ML estimates for possibly hypothetical materials.

When the (001) face of monoclinic WTi3C4 [C2/m, #12] is calculated with ML-DFT (r2SCAN), the surface energy is 2.89 J/m².